Values estimated by a neural network for real and hypothetical materials

With ML-r2SCAN meta-GGA, we obtain for V2CuGe4 [Cmcm, no. 63] a volume per atom of 14.6 A^3/atom.

Calculations on Ba4TlSbO8 [Cmmm, no. 65] with ML-r2SCAN+U yield a volume per atom of 17.2 A^3/atom.

With ML-r2SCANh, we obtain for Cs2BiBr5 [I4mm, no. 107] a volume per atom of 41.9 A^3/atom.

With ML-r2SCAN+rVV10, we obtain for NaCo2F5 [Cmcm, no. 63] a volume per atom of 12.4 A^3/atom.

Calculations on KFe2GeN [Cmcm, no. 63] with ML-r2SCAN meta-GGA yield a volume per atom of 16.6 A^3/atom.

With ML-r2SCAN meta-GGA, we obtain for BaPdIn3 [I4mm, no. 107] a volume per atom of 27.1 A^3/atom.

With ML-r2SCAN+rVV10, we obtain for Ba3In2Sb4 [C2/m, no. 12] a volume per atom of 37.1 A^3/atom.

With ML-r2SCAN meta-GGA, we obtain for NaCaScGeO5 [Cmme, no. 67] a volume per atom of 12.9 A^3/atom.